PdRuO₄ (P2/m, No. 10) was studied in ML-r2SCAN, where its plasma frequency ωp equals 1.63 eV.